Rough figures, taken from calculations and perturbed at random.

Property: transition level ε(+1/0) measured down from the CBM; system: Sn on Hf's site next to interstitial F in monoclinic HfO2 (P21/c) (remark: Sn_Hf–F_i(+1) can rearrange into a lower defect; Sn_Hf–F_i(+1) is lower with its parts further apart; Sn_Hf–F_i can rearrange into a lower defect); approximate HSE06 hybrid DFT value: 5.07 eV.
The approximate HSE06 hybrid DFT result for the energy barrier for three-dimensional migration of migration of the N interstitial in 3C-SiC (F-43m, 1+ charge state, unpaired electrons: 2) (remark: If the spin changes on the way, to 0 unpaired electrons, the barrier in r2SCAN could be as low as 1.42 eV; If the spin changes on the way, to 0 unpaired electrons, the barrier in HSE06 could be as low as 1.19 eV) is about 2.87 eV.
The short answer is that the approximate r2SCAN meta-GGA upper-bound estimate of the three-dimensional migration energy barrier for migration of the P interstitial in β-Si3N4 (P63/m, 1- charge state) is 3.94 eV.
We report the approximate r2SCAN+rVV10 with HSE06 band edges barrier height ΦBn for P63/mmc Mo2GaC(0001) on P-3m1 CaMg2Sb2(0001) (remark: this method failed a lab check: a barrier's change between two metals on one substrate) as about 0.33 eV.
According to approximate r2SCAN meta-GGA, the transition level ε(−1/−2) measured from the VBM for Be at a substitutional site paired with Be at a substitutional site in diamond (C) equals about 1.51 eV.
With approximate HSE06 with spin–orbit coupling, the CBO (ZnTe − Hg0.1875Cd0.8125S) for the HgxCd1−xS (x = 0.1875)/ZnTe interface, (001) orientation, at the in-plane lattice constant of ZnTe is about 1.2 eV.
Entry for Al for Si in plane 2 (site 2, with 1 Ti, 2 Ge and 2 Si as neighbours) at a contact of amorphous Ti0.50(Si,Ge)0.50 on Si0.5Ge0.5, sample 2: approximate HSE06 with spin–orbit coupling ΔE_seg (bulk reference) = about -1.3 eV.
Here the VBO (TiO2 − ZrSiO4) for the TiO2 (110) (P42/mnm)/ZrSiO4 (100) heterojunction is given by approximate r2SCAN+rVV10 with HSE06 band edges as about 1.01 eV.
Evaluating the binding energy ((Ca_{Zr}–Mg_{Zr})^{×} from Ca_{Zr}^{×} + Mg_{Zr}^{×}, positive = bound) for a Ca-for-Zr substitution paired with a Mg-for-Zr substitution in m-ZrO2 (remark: the host may rearrange around Ca_Zr–Mg_Zr(0); the host may rearrange around Ca_Zr(0)) with approximate PBE0 gives 1.15 eV.
